formula, method, remark, volumetric mass density [g/cm3]
"melt-quenched amorphous Ta–Mo–Nb (66 at.% Ta, 24 at.% Mo and 10 at.% Nb)", ML-r2SCAN, a learned potential made the glass, 14.14